Hf3TiV7Te48Pd21 (Pna2_1) by ML-r²SCAN+U => crystal density 7.36 g cm⁻³
Ta7SnBiB4 (Imm2) by ML-r2SCAN meta-GGA => crystal density 13.8 g cm⁻³
MoBe4Cd3Sn8P16 (I-4) by ML-r2SCAN meta-GGA => crystal density 4.38 g cm⁻³
SrLa2Te4 (C2) by ML-r²SCAN+rVV10 => crystal density 5.92 g cm⁻³